Approximate values: calculated results with some random noise added.

For the ideal work of separation for rhenium diboride (11−20) covered by aluminum(111), the approximate r²SCAN+rVV10 value is about 3.66 J m⁻².
As for the Zn–C complex (Zn_Al–C_O) in corundum (Al2O3), the metastable trap level Et − Ev (0/-) with approximate hybrid DFT (HSE06) comes out at 3.4 eV.
Within the approximate hybrid DFT (HSE06) approximation, the trap depth Ec − Et (3+/+) for the Zn–S complex (Zn_Ga–S_O) in monoclinic Ga2O3 takes the value 2.80 eV.
Our approximate HSE06 with spin–orbit coupling estimate of the valence band step from ZnSe0.8125Te0.1875 to MgS0.875Te0.125 for MgS0.875Te0.125/ZnSe0.8125Te0.1875 on ZnSe0.8125Te0.1875(110) is about -0.90 eV.
Entry for the pyrite-type palladium diantimonide (110)/hexagonal nickel antimonide (10-10) interface: approximate r²SCAN+rVV10 ideal work of separation = 1.40 J m⁻².
Estimated electron injection barrier shift for As for Si in plane 1 (site 3, with 2 Ti, 2 Ge and 2 Si as neighbours) at a contact of amorphous Ti0.33(Si,Ge)0.67 on Si0.5Ge0.5, sample 4 (approximate r²SCAN (VASP, relaxed, k points: 4)): -0.2 eV.
In approximate hybrid DFT (HSE06), the association energy for neutral pair from neutral constituents (isolated defects minus complex) associated with the vacancy–Cl complex (V_Zn–Cl_O) in wurtzite ZnO is 3.66 eV.
The approximate DFT (r2SCAN) data give the migration barrier for 3D diffusion for Hf migration by the interstitial mechanism in GaAs (F-43m, zinc-blende, charge +2, unpaired electrons: 2) (remark: The search reached its limit of time before it had tried every likely hop, so a lower path is likelier than usual; If the spin changes on the way, to 0 unpaired electrons, the barrier in r2SCAN could be as low as 0.98 eV; If the spin changes on the way, to 0 unpaired electrons, the barrier in HSE06 could be as low as 1.01 eV) as 1.58 eV.
The approximate hybrid DFT (HSE06) number for the 2D migration barrier in the (0 0 1) plane of Ar diffusing interstitially in 4H-SiC (q = 0) (remark: At the highest saddle the closed shell isn't the lowest electronic state) is 2.06 eV.
We consider sulfur replacing germanium or silicon at the interface between the Ge layer and the Si0.25Ge0.75(001) substrate (0.79×10¹⁴ atoms/cm²) (remark: the alloy is an ordered stand-in), for which the approximate DFT (r2SCAN) interface segregation energy E_seg with respect to bulk Ge is about 0.0 eV.
